The following values are all machine-learning estimates of the named functional's results, rather than calculations or measurements. Some random noise has been added.

The short answer is that the ML-estimated r2SCAN bulk-to-interface transfer energy (dopant energy at the best interface site minus that in the semiconductor) for the Cr_i defect in the interfacial region of NiSi/SiGe(110) (remark: an idealized interface) is about -1.74 eV.
Entry for the nearest-neighbour configuration of H at an interstitial site and interstitial N in InGaAs2: ML-estimated HSE06 pair binding strength (energy by which the neutral pair lies below its separate neutral constituents) = 2.94 eV.
The ML-estimated r2SCAN data give the interfacial segregation energy (energy at the preferred interface site, taking the semiconductor interior as zero) for the Se_Ge substitutional defect at the interface between LaSi and Ge(110) (remark: an idealized interface) as -3.4 eV.
If ML-estimated HSE06 is used for a single N atom replacing O and the Sc interstitial in adjacent positions in the ZrO2 (P21/c) lattice (remark: all defects neutral), the resulting binding energy is about 3.9 eV.
If ML-estimated HSE06 is used for a complex of an interstitial Fe atom and an extra Ti atom between lattice sites at nearest-neighbour separation in Al2O3 (R-3c), the resulting neutral binding energy (referenced to the two isolated neutral defects, positive if pairing is favoured) is 0.2 eV.
As for Ni(111) on HfO2(001) (baddeleyite structure) with B at a coverage of 1/2 ML trapped beneath the film (remark: this method failed a lab check: a work of adhesion's change between two substrates), the relaxed film-substrate work of separation with ML-estimated r2SCAN+rVV10 comes out at 2.5 J/m2.
The predicted pair binding strength (energy by which the neutral pair lies below its separate neutral constituents) for a single Hf atom replacing Zr and an interstitial Ta atom on neighbouring sites in ZrO2, using ML-estimated HSE06, is about 1.0 eV.
The table lists the ML-estimated HSE06 pair binding energy for substitutional O on the Se site as a nearest neighbour of Ge at a site normally held by Mo in monolayer MoSe2 (remark: all defects neutral) as about 0.20 eV.
The relaxed work of adhesion obtained with ML-estimated r2SCAN+rVV10 for NiSi(111) (MnP structure) coated with Sb(0001), with H impurities at 7.0e14 cm⁻² at the boundary (remark: this method has passed no lab check, and failed one on pairs that react) is 0.6 J/m2.
System: a complex of an extra Mn atom between lattice sites and vanadium at a site normally held by C at nearest-neighbour separation in C; functional: ML-estimated HSE06; binding energy (drop in energy from two distant neutral defects to one neutral pair): 3.7 eV.
Note on the Ga monovacancy in the first coordination shell of one Y atom in place of a host In atom in crystalline InGaZnO4, with Ga and Zn ordered in rows: pair dissociation energy (energy needed to split the neutral pair into isolated neutral defects) with ML-estimated HSE06 is -0.16 eV.
Result for As on the Ge sublattice paired with the N_Si substitutional defect at nearest-neighbour distance in SiGe, ML-estimated HSE06 level, binding energy (drop in energy from two distant neutral defects to one neutral pair): 1.50 eV.
Our ML-estimated r2SCAN estimate of the segregation energy per dopant atom for TiPt3 (relaxed from COD 1539263) on Si(001) with a substitutional N atom at the interface (remark: an idealized interface) is -1.8 eV.
When Ni(111) on spinel-type ZnAl2O4(001) with O at an areal density of 6.2 nm^-2 between them (remark: this method failed a lab check: a work of adhesion's change between two substrates) is treated with ML-estimated r2SCAN+rVV10, the relaxed interfacial work of separation is 1.1 J/m².
